A fitted model's guesses

| Crystal | Symmetry | Method | Remark | Result |
|---|---|---|---|---|
| Cd(0001) coating on rock salt-type BaO(001) | - | ML-r2SCAN+rVV10 with HSE06 band edges | - | electron barrier 1.43 eV |
| NiPb on amorphous Al2O3 | - | ML-r²SCAN | a learned potential made the glass; this method failed a lab check | effective work function 4.15 eV |
| ScMnFeO₄ | P2/c | ML-r2SCANh | - | formation energy -2.61 eV per atom |
| Pt₉InGa₂(105) | P4/mmm | ML-r²SCAN | - | work function 5.03 eV |